Estimated by a model fitted to DFT

When the Cu_{i}-P_{B} complex in cubic BAs is calculated with ML-HSE, the binding energy (positive if they attract) (Fermi level at the conduction band's bottom) is 0.83 eV. When the Cu_{i}-Nb_{Hf} complex in o-HfO2 in Pca21 is calculated with estimated HSE, the binding energy (positive if they attract) (Nb_Hf(0) + Cu_i(+1) → Nb_Hf–Cu_i(+1)) is 0.42 eV. We ran ML-estimated r²SCAN on V_{C}-mediated Ti_{C} diffusion in 4H-SiC (q=-4) and found that its migration barrier is 4.11 eV. We ran surrogate HSE on As migration by the vacancy mechanism in GaN in P63mc (wurtzite, on Ga's site, paired with a vacancy of Ga, charge -3) and found that its migration barrier is 2.66 eV. When the O_{i}-Cl_{i} complex in bixbyite Y2O3 is calculated with ML-estimated HSE, the binding energy (positive if they attract) (Cl_i(0) + O_i(-2) → Cl_i–O_i(-2)) is 0.33 eV. When the C_{i}-S_{Ge} complex in Ge is calculated with ML-estimated HSE (remark: shallow levels aren't counted), the transition level above valence band (+1/0) is 0.01 eV. When the Zr_{Al}-Na_{Al} complex in AlN is calculated with ML-estimated HSE, the binding energy (positive if they attract) (between neutral defects) is 4.23 eV. When Ge on Zr's site next to P on Zr's site in monoclinic ZrO2 in P21/c is calculated with ML-HSE, the binding energy (positive if they attract) (Ge_Zr(-2) + P_Zr(+1) → Ge_Zr–P_Zr(-1)) is 0.95 eV. We ran ML-predicted HSE on cobalt interstitial migration in hexagonal BN (q=+2) and found that its migration barrier is 0.48 eV. When the Li_{i}-Be_{In} complex in bixbyite In2O3 in Ia-3 is calculated with ML-estimated HSE, the binding energy (positive if they attract) (Fermi level at the host's own trapped hole's level) is -0.17 eV. We ran ML-r²SCAN on Ba migration by the interstitial mechanism in ZnSe in F-43m (zinc-blende, charge +2) and found that its migration barrier is 1.17 eV. We ran ML-estimated HSE on V_{Zn}-mediated As_{Zn} diffusion in ZnO (q=-1) and found that its migration barrier is 1.82 eV. We ran surrogate HSE on interstitial Co next to interstitial Mn in diamond cubic Si in Fd-3m and found that its binding energy (positive if they attract) (Co_i(0) + Mn_i(0) → Co_i–Mn_i(0)) is 0.75 eV. When phosphorus interstitial migration in ZnTe (q=+1) is calculated with surrogate r²SCAN, the migration barrier is 0.55 eV. When Li on Al's site next to Li on Al's site in alpha-Al2O3 in R-3c is calculated with ML-predicted HSE, the binding energy (positive if they attract) (Li_Al(-2) + Li_Al(-1) → Li_Al–Li_Al(-3)) is -0.28 eV. We ran surrogate HSE on the H_{i}-Ti_{W} complex in 2H-WS2 in P63/mmc and found that its binding energy (positive if they attract) (Ti_W(-2) + H_i(+1) → Ti_W–H_i(-1)) is 1.44 eV. When the Sn_{In}-Cl_{P} complex in InP is calculated with ML-predicted HSE (remark: shallow levels aren't counted), the transition level above valence band (+3/+2) is 0.43 eV. When tellurium interstitial migration in tetragonal SnO (q=+2) is calculated with ML-predicted r²SCAN, the migration barrier is 1.01 eV. We ran ML-predicted HSE on vanadium interstitial migration in AlAs (q=+3) and found that its migration barrier is 1.48 eV. When the H_{i}-Be_{i} complex in beta-Si3N4 in P63/m is calculated with ML-HSE (remark: shallow levels aren't counted), the transition level above valence band (+1/-1) is 4.48 eV. We ran ML-HSE on the Ge_{Si}-Cd_{Si} complex in alpha-quartz SiO2 in P3221 (remark: shallow levels aren't counted) and found that its transition level above valence band (+1/0) is 0.59 eV. When Te on O's site next to Y on La's site in hexagonal La2O3 in P-3m1 is calculated with ML-HSE (remark: shallow levels aren't counted), the transition level above valence band (+4/+2) is 1.19 eV. When the N_{O}-Be_{Mg} complex in MgO is calculated with ML-HSE, the binding energy (positive if they attract) (Be_Mg(0) + N_O(+3) → Be_Mg–N_O(+3)) is 2.83 eV. When silver interstitial migration in β-Ga2O3 (q=+2) is calculated with estimated r²SCAN, the migration barrier is 0.3 eV.